{"formula": "VRe3As8Pd", "sg": "Cmmm", "xc": "ML-r2SCAN", "largest local spin moment inside an integration sphere [μB]": 1.14}
{"formula": "YMnIrSi2", "sg": "I-4m2, no. 119", "xc": "ML-r2SCAN", "largest local spin moment inside an integration sphere [μB]": 3.26}
{"formula": "P2MnReO8", "sg": "Cmmm, no. 65", "xc": "ML-r2SCAN+U", "largest local spin moment inside an integration sphere [μB]": 3.82}
{"formula": "Tl7Fe4F15", "sg": "P21/c", "xc": "ML-r2SCAN+U", "largest local spin moment inside an integration sphere [μB]": 3.51}